In place of calculations or measurements, all entries below give a machine-learned model's estimate of what the named method would yield. Some random noise has been added.

Note that the estimated HSE06 pairwise binding energy for the first-neighbour pair formed by Br substituting for Ge and interstitial Zr in SiGe, ordered as zinc blende (the real alloy is random) (remark: all defects neutral) is about 2.7 eV.
For a dopant-vacancy complex of composition N4V in Si with one Hf atom in an interstitial position attached, the estimated HSE06 neutral-interstitial binding energy is 1.1 eV.
In this work, the interstitial trapping energy for the vacancy-dopant cluster Al3V in silicon with the B interstitial attached (remark: all defects neutral) at the estimated HSE06 level is 4.7 eV.
For the Sc interstitial bound to a vacancy decorated with two Mg on adjacent substitutional sites in silicon, estimated HSE06 gives the attachment energy (one extra neutral interstitial joining a neutral cluster, positive if bound) as about 2.7 eV.
The value we adopt for the estimated HSE06 complex binding energy (sum of the two neutral formation energies minus that of the neutral pair) of SiGe, ordered as zinc blende (the real alloy is random) containing Ba on the Si sublattice and a single Ge vacancy as nearest neighbours is 3.0 eV.
With estimated HSE06, the binding energy for the N_Si substitutional defect next to an interstitial Na atom in SiGe (F-43m) (remark: all defects neutral) is about 1.00 eV.
We consider the nearest-neighbour configuration of one Nb atom in place of a host Si atom and an extra S atom between lattice sites in silicon, for which the estimated HSE06 association energy (energy released on pairing, with all species neutral) is 2.5 eV.
Result for the dopant-decorated vacancy Si2Te2V in Ge (remark: all defects neutral), estimated HSE06 level, total vacancy-dopant binding energy: 4.85 eV.
